Output of a DFT surrogate.

[ML-r2SCAN] SnO_x-inserted amorphous SiO2/HfO2 (remark: a learned potential made the glass; this method failed a lab check; the HfO2 is largely crystalline): threshold shift = -0.016 V